Cr_Mg in MgCdS2 (space group No. 115) was studied in ML-r2SCAN+rVV10 with HSE06 band edges (remark: further charges may be stable), where its ε(+/0) − Ev equals 1.4 eV.

S_P in Li2CdP4O12 (space group No. 62) was studied in ML-r2SCAN with HSE06 band edges (remark: further charges may be stable), where its ε(+/0) − Ev equals 3.9 eV.

Yb on La's site in LaAlO3 (space group R-3c) was studied in ML-HSE06 hybrid DFT (remark: further charges may be stable), where its ε(+/0) − Ev equals 0.4 eV.

Cl_O in CaPtO3 (space group No. 182) was studied in ML-DD-RSH-CAM (remark: further charges may be stable), where its ε(+/0) − Ev equals 2.5 eV.

Tm on Ra's site in Ra2OTe (space group P-1) was studied in ML-HSE06 hybrid DFT (remark: further charges may be stable; 4f levels left out), where its ε(+/0) − Ev equals 2.6 eV.

Within ML-DD-RSH-CAM, As_S in HfS3 (space group No. 63) (remark: further charges may be stable) is found to have an ε(+/0) − Ev of 1.0 eV.

V on Ge's site in ZrGeO4 (space group I41md) was studied in ML-DD-RSH-CAM (remark: further charges may be stable), where its ε(+/0) − Ev equals 1.6 eV.

Within ML-DD-RSH-CAM, As_C in C18H14N2O (space group No. 15) (remark: further charges may be stable) is found to have an ε(+/0) − Ev of 2.1 eV.

N_S in MgS (space group No. 225) was studied in ML-r2SCAN with HSE06 band edges (remark: further charges may be stable), where its ε(+/0) − Ev equals 0.6 eV.

Within ML-r2SCAN+rVV10 with HSE06 band edges, F_Se in Ba5Se4S (space group No. 71) (remark: further charges may be stable) is found to have an ε(+/0) − Ev of 2.8 eV.

Within ML-HSE06 hybrid DFT, V_Ge in NaLi3GeO4 (space group No. 88) (remark: further charges may be stable) is found to have an ε(+/0) − Ev of 2.0 eV.

Br_S in CdS (space group No. 186) was studied in ML-r2SCAN+rVV10 with HSE06 band edges (remark: further charges may be stable), where its ε(+/0) − Ev equals 2.2 eV.